## CaSc2ZrO6 [Pnna]
ML-DFT-r2SCAN results
remark: without LO-TO splitting
ω_max(Γ): 727 cm-1